Estimates for ideal, clean interfaces

Task: estimate the surrogate r2SCAN+rVV10 result for Pnma SrCaSn(100) on Pmc21 AlGaN2(010) [wurtzite (10-10)].
Answer: work of separation 1.6 J/m²

Task: estimate the surrogate r2SCAN+rVV10 result for SnSb2Te4(0001) (R-3m) with a RbSmS2(0001) (R-3m) overlayer.
Answer: work of separation 0.3 J/m²

Q: What does surrogate r2SCAN+rVV10 give for Ho2O2Se(01-11) (P-3m1) with a RuAl(111) (Pm-3m) overlayer (remark: this method failed a lab check: work of separation)?
A: The work of separation is 1.9 J/m².

Q: What does surrogate r2SCAN+rVV10 give for InAs(110) (F-43m) with a BaBiO3(010) (C2/m) overlayer?
A: The work of separation is 1.2 J/m².

Task: estimate the surrogate r2SCAN+rVV10 result for P-43m Cu3TaSe4(100) on Fd-3m Ge(100).
Answer: work of separation 0.7 J/m²

Q: What does surrogate r2SCAN+rVV10 give for Na2PtO2(001) (Immm) with a Mo(110) (Im-3m) overlayer (remark: this method failed a lab check: work of separation)?
A: The work of separation is 1.4 J/m².

Q: What does surrogate r2SCAN+rVV10 give for R-3m GeSb2Te4(0001) on I4/mmm BaO2(001)?
A: The work of separation is 0.3 J/m².

Task: estimate the surrogate r2SCAN+rVV10 result for MnF2(100) (P42/mnm) with an As2O5(101) (P212121) overlayer.
Answer: work of separation 0.5 J/m²

Task: estimate the surrogate r2SCAN+rVV10 result for Pd2Ge(10-10) (P-62m) with a TiRu(110) (Pm-3m) overlayer.
Answer: work of separation 4.1 J/m²

Task: estimate the surrogate r2SCAN+rVV10 result for NiSb2(010) (Pnnm) with a Zr2Se(100) (Pnnm) overlayer.
Answer: work of separation 1.2 J/m²

Task: estimate the surrogate r2SCAN+rVV10 result for Na2PtO2(010) (Immm) with a LaNi2(111) (Fd-3m) overlayer (remark: this method failed a lab check: work of separation).
Answer: work of separation 1.2 J/m²

Task: estimate the surrogate r2SCAN+rVV10 result for Ru2B3(10-11) (P63/mmc) with a ZrGe(010) (Pnma) overlayer.
Answer: work of separation 3.6 J/m²